{"compound": "Sr3MgPd4", "space_group": "P4/mmm", "method": "ML-r2SCAN meta-GGA", "ω_p [eV]": 3.77}